formula  symmetry  system  method  remark  result
CuO3Re  I4_1md, no. 109  -  ML-DFT (r2SCAN)  -  estimated band gap 0.00 eV
AsKSr(11-20) surface  P6_3/mmc, no. 194  -  ML-r2SCAN+rVV10  -  ionization energy 2.55 eV
ScGa3/SiGe(100) metal-semiconductor junction  -  -  ML-DFT (r2SCAN)  -  interface energy 0.63 J/m²
Co5Ti  P-62m, no. 189  -  ML-DFT (r2SCAN)  -  shear modulus 73 GPa
OS2Ti6  P-31m, no. 162  -  ML-hybrid DFT (HSE06)  -  estimated band gap 0.00 eV
Mn3Pd2Rh  C2/m, no. 12  -  ML-DFT (r2SCAN)  -  plasma frequency 2.94 eV
CuF6FeZn  Cm, no. 8  -  ML-r2SCAN+U  -  formation energy -2.28 eV per atom
BeCdTe2  P-4m2, no. 115  tellurium vacancy migration, ion charge: -2, path: the easiest  ML-HSE06 on a learned potential's paths  -  migration barrier 1.31 eV
InSe monolayer supported on Ta2Se  -  -  ML-r2SCAN+rVV10 with HSE06 band edges  this method failed a lab check  electron barrier 0.06 eV
Bi2ClErO4  P4/mmm, no. 123  N_O  ML-hybrid DFT (HSE06)  further charges may be stable; 4f levels left out  transition level above valence band (0/-1) 1.34 eV
crystalline ReTa/a-SiO2 interface  -  -  ML-DFT (r2SCAN)  a learned potential made the glass  unrelaxed work of separation 2.44 J/m²
Mg4N12P6Se  I-43m, no. 217  -  ML-r2SCANh  -  static dielectric constant 7.2